# Surrogate-model predictions for materials that may not exist (not first-principles results)

Task: estimate the ML-r2SCAN+rVV10 result for Sr2NiIr [R3m].
Answer: largest intraband plasma frequency 3.1 eV